{"formula": "CdSe(000-1) covered by PdCu3", "xc": "ML-r2SCAN meta-GGA", "γ_int [J/m²]": 0.8}
{"formula": "Si(001) covered by Ta5B6", "xc": "ML-r2SCAN meta-GGA", "γ_int [J/m²]": 1.8}
{"formula": "ZnSe(110) covered by HfSi2", "xc": "ML-r2SCAN meta-GGA", "γ_int [J/m²]": 0.3}
{"formula": "AlN(10-10) covered by Cu2As", "xc": "ML-r2SCAN meta-GGA", "γ_int [J/m²]": 1.8}